Machine-learning estimates for known or invented materials (not first-principles results):

ML-r²SCAN+rVV10 with HSE06 band edges gives V_Sn in SnGa₄S₇ in Pc (at the defect's most favorable μ limit) (remark: further charges may be stable) a defect formation energy at mid-gap of 0.82 eV.
ML-r²SCAN+rVV10 with HSE06 band edges gives potassium replacing rubidium in rubidium hexachloroplatinate (Rb2PtCl6) in Fm-3m, no. 225 (at the chemical potential limit most favorable to the defect) (remark: further charges may be stable) a defect formation energy at mid-gap of 0.10 eV.
ML-r²SCAN with HSE06 band edges predicts that Fe_C in magnesium sesquicarbide in C2/m (at the defect's most favorable μ limit) (remark: further charges may be stable) has a defect formation energy at mid-gap of 3.24 eV.
ML-r²SCAN+rVV10 with HSE06 band edges predicts that As_Al in aluminum arsenide in F4̄3m (at the defect's most favorable μ limit) (remark: further charges may be stable) has a defect formation energy at mid-gap of 1.45 eV.
ML-r²SCAN+rVV10 with HSE06 band edges gives V_P in In₂KPTe₂ in P4̄m2 (at the defect's most favorable μ limit) (remark: further charges may be stable) a defect formation energy at mid-gap of 1.60 eV.
ML-r²SCAN with HSE06 band edges gives Nb on Si's site in Ba2SiO4 in I4/mmm (in the growth that favours it most) (remark: further charges may be stable) a defect formation energy at mid-gap of -0.38 eV.
an ML model of the study of a defect (r²SCAN, against HSE06's band edges, with one trapped carrier's self-interaction removed) predicts that Sn on V's site in Bi24V2O41 in P222 (remark: further charges may be stable) has a defect formation energy at mid-gap under the most favorable growth conditions of 0.91 eV.
ML-r²SCAN with HSE06 band edges predicts that Mg on Ca's site in BaCa2Si3O9 in P-1 (in the growth that favours it most) (remark: further charges may be stable) has a defect formation energy at mid-gap of 0.52 eV.